Machine-learning estimates, not calculations

Formula; Theory; Remark; Work of separation [J/m²]
hexagonal Ti2AlC(0001)/tetragonal HfO2(001) interface; estimated r2SCAN+rVV10; this method failed a lab check: work of separation; 2.86
cubic Al(100)/orthorhombic Ba3P4(100) interface; estimated r2SCAN+rVV10; this method failed a lab check: work of separation; 1.18
Ta(110) on a PtCoO2(01−12) (delafossite type) substrate; estimated r2SCAN+rVV10; this method has passed no lab check, and failed one on pairs that react; 4.24
Al(111) on a MoO3(100) (molybdite type) substrate; estimated r2SCAN+rVV10; this method failed a lab check: a work of adhesion's change between two substrates; 2.31
Be(0001) on a Ta2O5(110) (B-type pentoxide type) substrate; estimated r2SCAN+rVV10; this method failed a lab check: a work of adhesion's change between two substrates; 1.07
cubic CoO(100)/cubic NaBr(100) interface; estimated r2SCAN+rVV10; -; 0.43
hexagonal TaGe2(0001)/tetragonal Pd4S(100) interface; estimated r2SCAN+rVV10; -; 3.71
Pm-3m TiRe(100) on I4/mmm MoSi2(001); estimated r2SCAN+rVV10; -; 6.5
P63/mcm Y5Ge3(0001) on Im-3m Li(111); estimated r2SCAN+rVV10; -; 1.51
cubic PdCu3(100)/cubic YPt3(100) interface; estimated r2SCAN+rVV10; -; 4.02
cubic Ca(111)/monoclinic Cu2SiSe3(010) interface; estimated r2SCAN+rVV10; this method failed a lab check: work of separation; 2.09
cubic LaNi2(110)/orthorhombic RuB2(100) interface; estimated r2SCAN+rVV10; -; 3.85
Pd(111) on a Ta-terminated TaN(0001) (ε-TaN structure) substrate; estimated r2SCAN+rVV10; this method has passed no lab check, and failed one on pairs that react; 5.67
tetragonal K2HgO2(110)/hexagonal ZnO(11-20) interface; estimated r2SCAN+rVV10; -; 0.79
trigonal CaMg2Bi2(0001)/orthorhombic TlI(010) interface; estimated r2SCAN+rVV10; -; 0.41
Os(0001) on a NiSi2(111) (fluorite type) substrate; estimated r2SCAN+rVV10; this method has passed no lab check, and failed one on pairs that react; 4.16
hexagonal Zr(0001)/trigonal BaMg2Bi2(0001) interface; estimated r2SCAN+rVV10; this method failed a lab check: work of separation; 1.66
Fm-3m K2SnCl6(100) on Pbca HfO2(001); estimated r2SCAN+rVV10; -; 0.54
trigonal Cs2PtC2(11-20)/cubic BN(100) interface; estimated r2SCAN+rVV10; -; 1.28
Cmcm LaRh(010) on P63/mcm Y5Si3(10-10); estimated r2SCAN+rVV10; -; 1.81
hexagonal Nb3S4(11-20)/cubic PbTe(100) interface; estimated r2SCAN+rVV10; this method failed a lab check: work of separation; 0.35
cubic LiAlGe(110)/orthorhombic Sr2SnS4(100) interface; estimated r2SCAN+rVV10; -; 0.66
I4/mcm Co2B(101) on P6/mmm MgB2(0001); estimated r2SCAN+rVV10; -; 4.44
cubic Cu(110)/hexagonal MnTe(10-12) interface; estimated r2SCAN+rVV10; this method failed a lab check: work of separation; 1.47
I41/a CaZnF4(112) on R-3m RbErO2(10-14); estimated r2SCAN+rVV10; -; 1.06
orthorhombic AuSn4(010)/tetragonal NbIr(101) interface; estimated r2SCAN+rVV10; -; 2.5
cubic PtAl(100)/cubic LaRu2(100) interface; estimated r2SCAN+rVV10; -; 2.96
orthorhombic LaOS(110)/trigonal ThCu2P2(0001) interface; estimated r2SCAN+rVV10; -; 0.78
rhombohedral SmSI(0001)/trigonal Sm2O2Se(01-11) interface; estimated r2SCAN+rVV10; -; 0.24
orthorhombic Cr3C2(001)/SiC(100) [F-43m] interface; estimated r2SCAN+rVV10; this method failed a lab check: work of separation; 5.37
cubic NiAl(110)/cubic YPd3(110) interface; estimated r2SCAN+rVV10; -; 3.65
orthorhombic CdP2(110)/hexagonal AgCoO2(0001) interface; estimated r2SCAN+rVV10; -; 1.92